Within ML-r²SCAN+rVV10, amorphous Y68Cu20Hf12 oxide (remark: a learned potential made the glass) is found to have a Young's modulus of 113 GPa.

Within ML-r²SCAN+rVV10, melt-quenched amorphous Zn0.48Si0.32Al0.2O1.42 (remark: a learned potential made the glass) is found to have a Young's modulus of 88 GPa.

melt-quenched amorphous Si0.56Ta0.41Y0.03OxNy (N/(N+O) = 0.53) was studied in ML-r²SCAN+rVV10 (remark: a learned potential made the glass), where its Young's modulus equals 140 GPa.

Within ML-r²SCAN+rVV10, melt-quenched amorphous Al0.42Ca0.24Si0.18P0.16O1.63 (remark: a learned potential made the glass) is found to have a Young's modulus of 81 GPa.

amorphous As11Se89 was studied in ML-r²SCAN+rVV10 (remark: a learned potential made the glass), where its Young's modulus equals 12 GPa.

melt-quenched amorphous Ga24S16Se38Si22 was studied in ML-r²SCAN+rVV10 (remark: a learned potential made the glass), where its Young's modulus equals 36 GPa.

amorphous Si43Al27Zr17Ba13 oxide was studied in ML-r²SCAN+rVV10 (remark: a learned potential made the glass), where its Young's modulus equals 77 GPa.

Within ML-r²SCAN+rVV10, melt-quenched amorphous Al23As43Ge34 (remark: a learned potential made the glass) is found to have a Young's modulus of 67 GPa.

Within ML-r²SCAN+rVV10, amorphous Zn81In19 oxide (remark: a learned potential made the glass) is found to have a Young's modulus of 94 GPa.

Within ML-r2SCAN, a-Mo55Pt7Y38 (remark: a learned potential made the glass; the modulus is about 15% above a fully relaxed glass's) is found to have a Young's modulus of 72 GPa.

amorphous Hf60Si23Fe17 oxynitride with 41% N was studied in ML-r²SCAN+rVV10 (remark: a learned potential made the glass), where its Young's modulus equals 147 GPa.

Within ML-r²SCAN+rVV10, melt-quenched amorphous Ga0.63Al0.31Hf0.06O1.53 (remark: a learned potential made the glass) is found to have a Young's modulus of 130 GPa.